formula & space group & system & theory & remark & trap level E$_{t}$ − E$_{v}$ (+/0) [eV] \\
\hline
Cd1 H6 I2 N2 & C2/m, No. 12 & cadmium vacancy (V$_{Cd}$) & ML-DD-RSH-CAM & further charges may be stable & 1.32 \\
Na1 P1 & P2$_{1}$2$_{1}$2$_{1}$, No. 19 & germanium-on-phosphorus substitution (Ge$_{P}$) & ML-HSE06 & further charges may be stable & 0.17 \\
Bi3 Na1 Se5 & C2/m, No. 12 & silicon-on-sodium substitution (Si$_{Na}$) & ML-DD-RSH-CAM & further charges may be stable & 1.20 \\
BaP2O6 & P212121 & La on Ba's site & ML-HSE06 & further charges may be stable & 6.08 \\
Ga4 O8 Ti1 & C2/m, No. 12 & palladium interstitial (Pd$_{i}$) & ML-DD-RSH-CAM & further charges may be stable & 4.52 \\
Al2 B2 F2 O6 Sn1 & I4$_{1}$/amd, No. 141 & antimony-on-tin substitution (Sb$_{Sn}$) & ML-r2SCAN with HSE06 band edges & further charges may be stable & 3.38 \\
CsAg5Te3 & #136 & Ce at the Ag position & ML-HSE06 & further charges may be stable & 0.49 \\
BaMgTe2O7 & Ama2 & N on O's site & ML-HSE06 & further charges may be stable & 1.80 \\
RbCu2TaTe4 & Pma2 & Te vacancy & ML-r2SCAN with HSE06 band edges & further charges may be stable & 0.58 \\
Cs2Li2HfS4 & P42/mcm & Mg on Cs's site & ML-r2SCAN with HSE06 band edges & further charges may be stable & 3.10 \\
BeZnSi2As4 & I-4 & Bi on Si's site & ML-r2SCAN with HSE06 band edges & further charges may be stable & 0.90 \\
luzonite-type InGa$_{3}$N$_{4}$ & - & silicon-on-gallium substitution (Si$_{Ga}$) & ML-r2SCAN with HSE06 band edges & further charges may be stable & 2.10 \\
orthorhombic LaRhO$_{3}$ & - & fluorine-on-oxygen substitution (F$_{O}$) & ML-HSE06 & further charges may be stable & 1.54 \\
Cd1 F6 Sn1 & R$\bar{3}$, No. 148 & lanthanum-on-tin substitution (La$_{Sn}$) & ML-HSE06 & further charges may be stable & 1.02 \\
S2 Si1 & P2$_{1}$/c, No. 14 & gallium-on-sulfur substitution (Ga$_{S}$) & ML-DD-RSH-CAM & further charges may be stable & 2.38 \\
Mg2 O4 Si1 & Pnma, No. 62 & aluminum-on-magnesium substitution (Al$_{Mg}$) & ML-r2SCAN with HSE06 band edges & further charges may be stable & 6.49 \\
Li2InAlTe4 & P21/c & Mg on Al's site & ML-r2SCAN+rVV10 with HSE06 band edges & further charges may be stable & 0.27 \\
Cs3 Na1 S6 & Cmc2$_{1}$, No. 36 & cesium vacancy (V$_{Cs}$) & ML-r2SCAN+rVV10 with HSE06 band edges & further charges may be stable & 0.38 \\
As1 B1 Ba3 O3 & P6$_{3}$/mmc, No. 194 & silicon-on-boron substitution (Si$_{B}$) & ML-HSE06 & further charges may be stable & 0.64 \\
F2 Mg1 Mo1 O3 & Cmcm, No. 63 & fluorine vacancy (V$_{F}$) & ML-DD-RSH-CAM & further charges may be stable & 5.68 \\
palmierite-type Ba$_{3}$V$_{2}$O$_{8}$ & - & lanthanum-on-barium substitution (La$_{Ba}$) & ML-HSE06 & further charges may be stable & 4.29 \\
Cu3NbTe4 & P-43m & W on Nb's site & ML-r2SCAN+rVV10 with HSE06 band edges & further charges may be stable & 1.11 \\
O12 Pd3 Y4 & P2$_{1}$, No. 4 & palladium self-interstitial (Pd$_{i}$) & ML-HSE06 & further charges may be stable & 1.76 \\
Co1 Sb1 Se1 & P2$_{1}$3, No. 198 & nitrogen-on-selenium substitution (N$_{Se}$) & ML-DD-RSH-CAM & further charges may be stable & 0.23 \\